Estimated by a model fitted to DFT

cubic ZrN(100)/hexagonal Hf(10-11) by ML-r2SCAN+rVV10 → work of separation per unit area 3.2 J m⁻²
orthorhombic AuSn4(010)/L12 VIr3(111) by ML-r2SCAN+rVV10 → work of separation per unit area 2.72 J m⁻²
fluorite-type BaF2(111)–Cd(0001) interface by ML-r2SCAN+rVV10 (remark: this method failed a lab check: a work of adhesion's change between two substrates) → interface separation energy 0.39 J m⁻²
hexagonal Zn(0001)/hexagonal CdSe(0001)B by ML-r2SCAN+rVV10 (remark: this method failed a lab check: work of separation) → work of separation per unit area 0.79 J m⁻²
trigonal Sb2Te(0001)/ZrSi2-type HfGe2(021) by ML-r2SCAN+rVV10 → work of separation per unit area 0.67 J m⁻²
tetragonal Nb4O5(101)/tetragonal WSi2(001) by ML-r2SCAN+rVV10 → work of separation per unit area 2.39 J m⁻²
tetragonal Zr2Ni(211)/cubic MgAu(110) by ML-r2SCAN+rVV10 → work of separation per unit area 2.74 J m⁻²
bcc V(110)/cubic Ag2O(100) by ML-r2SCAN+rVV10 (remark: this method failed a lab check: work of separation) → work of separation per unit area 5.56 J m⁻²
rock-salt NdSb(100)/cubic TmAu(100) by ML-r2SCAN+rVV10 → work of separation per unit area 1.62 J m⁻²
hexagonal ZnO(11-20)/HfO2(011) (Pbca) by ML-r2SCAN+rVV10 → work of separation per unit area 1.58 J m⁻²
Pa-3 CuS2(110) on Fd-3m Ge(100) by ML-r2SCAN+rVV10 (remark: this method failed a lab check: work of separation) → work of separation per unit area 1.25 J m⁻²
rock salt-type BaO(110)–Ca(001) interface by ML-r2SCAN+rVV10 (remark: this method failed a lab check: a work of adhesion's change between two substrates) → interface separation energy 1.02 J m⁻²